the junction between InₓAl₁₋ₓAs (x = 0.9375) and InₓAl₁₋ₓSb (x = 0.1875) on a (001) In₀.₂₅Ga₀.₇₅As substrate was studied in ML-HSE06 + spin-orbit coupling (remark: this method failed a lab check), where its ΔE_c (In₀.₁₈₇₅Al₀.₈₁₂₅Sb relative to In₀.₉₃₇₅Al₀.₀₆₂₅As) equals 0.70 eV.